Estimated by a model fitted to DFT

h-BN (P63/mmc), B_N substitutional defect immediately neighbouring Ca at a site normally held by B by ML-HSE06 → energy lowering upon pairing, B_N(0) + Ca_B(+1) → B_N–Ca_B(+1) 3.27 eV
corundum (Al2O3), nearest-neighbor pair of substitutional scandium on the aluminum sublattice and an As_Al substitution by ML-predicted HSE06 → binding energy in the neutral charge state 0.22 eV
diamond, Sn on C's site next to interstitial Li by ML-predicted HSE06 → pair binding energy for a Fermi level at the valence band's top 0.67 eV
rock-salt MgO, In atom occupying a Mg site paired with Nb on the Mg site by ML-predicted HSE06 → fixed-charge binding energy (q = +3) -0.76 eV
4H-SiC, complex of a Ti_Si substitution and a K_i interstitial by estimated HSE06 → pair binding energy at total charge 0 0.96 eV
β-Ga2O3, extra F atom between lattice sites paired with Y substituting for Ga at nearest-neighbour distance by estimated HSE06 → defect-pair binding energy for Y_Ga(0) + F_i(+1) → Y_Ga–F_i(+1) 0.5 eV
β-Si3N4, C on N's site next to Ca on Si's site by ML-HSE06 → binding energy, neutral complex from neutral partners 1.59 eV
2H-WSe2, one Ti atom in place of a host W atom in the first coordination shell of Ta substituting for W by ML-HSE06 → binding energy with the Fermi level at the conduction band's bottom -1.03 eV
monoclinic HfO2, substitutional cadmium on the hafnium sublattice next to interstitial lithium by ML-HSE06 → binding energy (attraction positive) for Cd_Hf(-1) + Li_i(+1) → Cd_Hf–Li_i(0) 0.73 eV
wurtzite GaN, N interstitial and a single C atom replacing N side by side by ML-estimated HSE06 → fixed-charge binding energy (q = -1) 0.4 eV
zinc-blende InP (F-43m), V_In-Na_i complex by ML-estimated HSE06 → energy lowering upon pairing, v_In(-1) + Na_i(+1) → v_In–Na_i(0) 0.72 eV
B4 ZnO, Be on Zn's site next to interstitial H by ML-predicted HSE06 → binding energy (positive if they attract) (Fermi level at mid-gap) 0.42 eV
hexagonal La2O3, Ba_La-In_La complex by surrogate HSE06 → charge-conserving binding energy for Ba_La(0) + In_La(0) → Ba_La–In_La(0) 0.48 eV
rutile GeO2 (P42/mnm), Sb substituting for Ge in the first coordination shell of S occupying one O site by ML-predicted HSE06 → pair binding energy at total charge +3 -0.72 eV
bixbyite In2O3 (Ia-3), complex of a single Ga atom replacing In and an extra Cl atom between lattice sites at nearest-neighbour separation by surrogate HSE06 → energy lowering upon pairing, Ga_In(+1) + Cl_i(+1) → Ga_In–Cl_i(+2) 0.27 eV
diamond cubic Si (Fd-3m), Pd at a Si site paired with a Te_Si substitution by ML-predicted HSE06 → binding energy in the neutral charge state 1.65 eV
zircon (ZrSiO4), 1NN complex of one Na atom in place of a host Si atom with the Y_Zr substitutional defect by estimated HSE06 → association energy for Na_Si(-1) + Y_Zr(-1) → Na_Si–Y_Zr(-2) 0.05 eV
bulk 2H-WS2, Sn at a site normally held by W next to the Ge-on-W substitution by ML-HSE06 → binding energy associated with Ge_W(0) + Sn_W(0) → Ge_W–Sn_W(0) -0.03 eV
2H-MoS2, Cl on S's site next to interstitial C by surrogate HSE06 → binding energy for Cl_S(+1) + C_i(0) → Cl_S–C_i(+1) 0.56 eV
zinc-blende GaP (F-43m), Si at a site normally held by Ga with Lu substituting for Ga as its nearest neighbour by ML-estimated HSE06 → neutral complex dissociation energy 0.09 eV
α-quartz SiO2, substitutional Re on the Si site immediately neighbouring the H interstitial by estimated HSE06 → binding energy associated with Re_Si(+2) + H_i(+1) → Re_Si–H_i(+3) -1.51 eV
zinc-blende GaAs (F-43m), Sb at a site normally held by Ga with C substituting for As as its nearest neighbour by ML-predicted HSE06 → binding energy (positive if they attract) (Fermi level at the conduction band's bottom) 0.75 eV
monoclinic ZrO2, nearest-neighbor pair of a tin atom occupying a zirconium site and a germanium atom occupying a zirconium site by ML-predicted HSE06 → charge-conserving binding energy for Ge_Zr(-2) + Sn_Zr(-2) → Ge_Zr–Sn_Zr(-4) -0.37 eV
rutile TiO2, C_O-V_O pair by ML-HSE06 → binding energy of the +2 complex 0.58 eV
hafnon, HfSiO4, La at a site normally held by Si and one As atom in place of a host Si atom side by side by ML-HSE06 → neutral binding energy 4.39 eV
wurtzite AlN (P63mc), P on N's site next to Sn on Al's site by ML-HSE06 → binding energy, neutral complex from neutral partners 0.61 eV
B3 AlAs, chlorine substituting for arsenic paired with an extra, interstitial hydrogen atom by ML-predicted HSE06 → binding energy with the Fermi level at the conduction band's bottom 0.71 eV
Si2N2O (Cmc21), complex of fluorine on the oxygen site and a Na_i interstitial by surrogate HSE06 → binding energy (positive if they attract) (F_O(+1) + Na_i(+1) → F_O–Na_i(+2)) -0.76 eV